Crystal	Space group	System	Theory	Remark	Result
Sr3Pd on amorphous SiO2	-	-	ML-r2SCAN	a learned potential made the glass	unrelaxed W_ad 2.51 J m⁻²
alpha-chromium	-	Ca in dilute solid solution	ML-r2SCAN	-	solution enthalpy referenced to the pure solute element 3.74 eV
amorphous germanium-antimony-selenium-sulfur (15 at.% Ge, 19 at.% Sb, 57 at.% Se and 9 at.% S)	-	-	ML-r2SCAN+D3	a learned potential made the glass	formation energy E_f -0.19 eV/atom
LaMg2Ni	Cmcm	-	ML-r2SCAN	-	electrical resistivity at 300 K 55 μΩ cm
Tl2Mg11Cd4Te16 (010)	Cm	-	ML-r2SCAN	-	surface energy per unit area 0.29 J m⁻²
Mg2ZnO3	Cmc2_1	-	ML-HSE06	-	predicted VBM–CBM gap 4.30 eV
Li4Mn3F10	Cm	-	ML-r2SCAN+U+rVV10	-	rigidity modulus 23.5 GPa
BaNi4In	F-43m	-	ML-r2SCAN	-	predicted VBM–CBM gap 0.00 eV